Surrogate-model predictions

{"compound": "θ-Al2O3", "system": "+4 state of interstitial C atoms", "method": "ML-estimated r2SCAN", "migration energy [eV]": 1.72}
{"compound": "bixbyite In2O3", "system": "Mg_In substitution next to tellurium at an oxygen site", "method": "ML-HSE06", "remark": "shallow levels aren't counted", "thermodynamic charge transition level (+5/+3) from the valence band [eV]": 0.98}
{"compound": "litharge-type SnO", "system": "Be on the Sn sublattice and Re occupying one Sn site side by side", "method": "surrogate HSE06", "pair binding energy (Be_Sn(0) + Re_Sn(+1) → Be_Sn–Re_Sn(+1)) [eV]": 1.06}
{"compound": "monoclinic HfO2", "space_group": "P21/c", "system": "interstitial Li paired with an extra, interstitial O atom", "method": "surrogate HSE06", "Fermi-level-dependent binding energy at mid-gap [eV]": 0.98}
{"compound": "InGaZnO4", "space_group": "P2/m", "system": "W on the In site paired with a W_In substitution, an ordered alloy", "method": "ML-HSE06", "energy released by the reaction W_In(+2) + W_In(+2) → W_In–W_In(+4) [eV]": -0.74}
{"compound": "A-La2O3", "system": "Cl substituting for O in the first coordination shell of interstitial H", "method": "ML-estimated HSE06", "remark": "shallow levels aren't counted", "+4/+2 thermodynamic level (from VBM) [eV]": 0.37}
{"compound": "ZnS", "system": "Si(Zn) diffusing via V(Zn) in charge state 0, zinc-blende", "method": "estimated r2SCAN", "migration barrier [eV]": 2.06}
{"compound": "quartz-type GeO2", "system": "substitutional C on the O sublattice diffusing with a O vacancy in the 0 charge state", "method": "ML-predicted r2SCAN", "energy barrier for diffusion (excluding formation) [eV]": 3.1}
{"compound": "wurtzite ZnO", "space_group": "P63mc", "system": "As_Zn-H_i complex", "method": "ML-HSE06", "association energy for As_Zn(+3) + H_i(+1) → As_Zn–H_i(+4) [eV]": -1.34}
{"compound": "Cu2O", "space_group": "Pn-3m", "system": "interstitial Y atoms, q = +3, cuprite", "method": "ML-estimated r2SCAN", "migration enthalpy [eV]": 0.66}
{"compound": "bulk hexagonal BN", "system": "mobile interstitial Co [+1]", "method": "ML-HSE06", "kinetic barrier to long-range diffusion [eV]": 0.23}
{"compound": "β-Ga2O3", "system": "B_Ga-N_O pair", "method": "ML-predicted HSE06", "pair binding energy at total charge +5 [eV]": 1.51}
{"compound": "C", "space_group": "Fd-3m", "system": "Ti on interstitial sites carrying total charge +2, diamond-cubic", "method": "ML-HSE06", "migration energy [eV]": 1.94}
{"compound": "zinc-blende SiGe", "system": "K_Ge-Se_Ge pair, an ordered alloy", "method": "ML-estimated HSE06", "remark": "shallow levels aren't counted", "CBM-referenced depth of ε(0/-1) [eV]": 0.46}
{"compound": "zinc-blende AlAs", "system": "nearest-neighbour configuration of a single Se atom replacing As and Cl on the As sublattice", "method": "estimated HSE06", "remark": "shallow levels aren't counted", "E(+3/+1) − E_VBM [eV]": 0.93}
{"compound": "wurtzite AlN", "system": "complex of an In_Al substitution and the Al vacancy", "method": "estimated HSE06", "remark": "shallow levels aren't counted", "energy of the -1/-2 transition above the valence band top [eV]": 2.43}